Q: What does ML-r2SCAN+rVV10 give for the (110) surface of RuBrSe4 (P21212)?
A: The specific surface energy is 0.36 J/m².